Estimates, from a fitted model

Columns: ML-estimated elastic modulus [gigapascals]; ML-estimated melting point T_m [K]; ML-estimated room-temperature thermal conductivity [W/(m K)]
tetragonal intermetallic CaMg4Co9 (#140) 116, 1275, 20
Si3YCN 228, 1785, 11
rhombohedral intermetallic Ce0.37Ho0.63 (#166) 46.2, 1322, 7.9
intermetallic Ti2.07Al2.898Ni0.8772Pd0.1548 195, 1631, 10
Hf6ZrNb3Co3C13 371, 2677, 14
Ti0.39Ta0.522Nb0.058V0.03C 515, 3245, 22
PdRh2C (palladium rhodium carbide) 190, 1583, 29
monoclinic Sc0.58Yb1.42Si2O7 (#12) 197, 2130, 4.0